Machine-learning estimates, not calculations

| formula | method | remark | result |
|---|---|---|---|
| Im-3m Ta(100) on C2/c CaGa4O7(100) | ML-r2SCAN+rVV10 | this method failed a lab check: work of separation | work of separation (WoS) 3.02 J/m² |
| Pt(111) on HfGeO4(112) (scheelite structure) | ML-r2SCAN+rVV10 | this method failed a lab check: a work of adhesion's change between two substrates | interfacial cleavage energy 1.48 J/m² |
| I41/amd Sn(100) on Pm-3m LaPd3(110) | ML-r2SCAN+rVV10 | - | work of separation (WoS) 2.57 J/m² |
| P63/mmc Ti(10-10) on Fm-3m ZrC(100) | ML-r2SCAN+rVV10 | - | work of separation (WoS) 3.21 J/m² |
| rhombohedral SrCN2(01-12) with a monoclinic As2Te3(201) overlayer | ML-r2SCAN+rVV10 | - | work of separation (WoS) 0.25 J/m² |
| P42/mnm MnO2(100) on P42/mnm SnO2(110) | ML-r2SCAN+rVV10 | - | work of separation (WoS) 1.34 J/m² |
| marcasite-type CuSe2(001) with a cubic Mo3Si(100) overlayer | ML-r2SCAN+rVV10 | - | work of separation (WoS) 3.2 J/m² |
| Fd-3m ScNi2(110) on Fm-3m Co2MnGe(110) | ML-r2SCAN+rVV10 | - | work of separation (WoS) 4.08 J/m² |
| Ir(001) coating on B-terminated ZrB2(0001) | ML-r2SCAN+rVV10 | this method has passed no lab check, and failed one on pairs that react | interfacial cleavage energy 5.49 J/m² |
| spinel Co3O4(100) with a tetragonal AlInP2(001) [zincblende (100)] overlayer | ML-r2SCAN+rVV10 | - | work of separation (WoS) 2.5 J/m² |
| zircon-type ZrSiO4(110) with a cubic YPd3(100) overlayer | ML-r2SCAN+rVV10 | this method failed a lab check: work of separation | work of separation (WoS) 1.35 J/m² |
| tetragonal BAsO4(100) with a B20 PdGa(100) overlayer | ML-r2SCAN+rVV10 | this method failed a lab check: work of separation | work of separation (WoS) 0.53 J/m² |
| hexagonal MoSe2(0001) with a rhombohedral YOF(0001) overlayer | ML-r2SCAN+rVV10 | - | work of separation (WoS) 0.3 J/m² |
| orthorhombic CuSbS2(001) with a tetragonal Ba2SnO4(001) overlayer | ML-r2SCAN+rVV10 | - | work of separation (WoS) 0.5 J/m² |
| orthorhombic NiFe2O4(100) [spinel (110)] with a tetragonal BaO2(001) overlayer | ML-r2SCAN+rVV10 | - | work of separation (WoS) 0.74 J/m² |
| orthorhombic ScAlN2(010) [wurtzite (10-10)] with a tetragonal TaO2(101) overlayer | ML-r2SCAN+rVV10 | this method failed a lab check: work of separation | work of separation (WoS) 2.51 J/m² |
| rhombohedral RbErO2(0001) with an orthorhombic Ta3N5(001) overlayer | ML-r2SCAN+rVV10 | - | work of separation (WoS) 0.47 J/m² |
| P4132 Ta3Al2C(100) on Fm-3m ZrN(100) | ML-r2SCAN+rVV10 | - | work of separation (WoS) 3.5 J/m² |
| P-6m2 MoC(10-10) on F-43m YNiSb(110) | ML-r2SCAN+rVV10 | this method failed a lab check: work of separation | work of separation (WoS) 3.03 J/m² |
| pyrite-type PdSb2(110) with a cubic PdCu3(110) overlayer | ML-r2SCAN+rVV10 | - | work of separation (WoS) 3.01 J/m² |
| anti-ThCr2Si2-type Gd2BiO2(001) with an orthorhombic IrGe(011) overlayer | ML-r2SCAN+rVV10 | - | work of separation (WoS) 2.71 J/m² |
| Fddd TiSi2(111) on Cmc21 MoP2(111) | ML-r2SCAN+rVV10 | - | work of separation (WoS) 2.55 J/m² |
| TaN(10-11) (P-6m2) with a tetragonal Ni2B(110) overlayer | ML-r2SCAN+rVV10 | - | work of separation (WoS) 4.44 J/m² |
| tetragonal Pt3Ge(211) with an orthorhombic Ru2Si(001) overlayer | ML-r2SCAN+rVV10 | - | work of separation (WoS) 3.77 J/m² |